Estimates for ideal, clean interfaces

According to surrogate r2SCAN+rVV10, Rh(001) on VN(110) (rock salt structure) (remark: this method has passed no lab check, and failed one on pairs that react) has a work of separation of 4.1 J/m².

At the surrogate r2SCAN+rVV10 level, the hexagonal close-packed lutetium(0001)/hexagonal palladium monotelluride (0001) interface shows a work of separation of 3.8 J/m².

According to surrogate r2SCAN+rVV10, P63/mmc NbSe2(0001) on Pm-3m ThRh3(100) has a work of separation of 2.4 J/m².

At the surrogate r2SCAN+rVV10 level, the trigonal magnesium antimonide (01-11)/titanium dioxide (101) [P4_2/mnm] interface shows a work of separation of 0.5 J/m².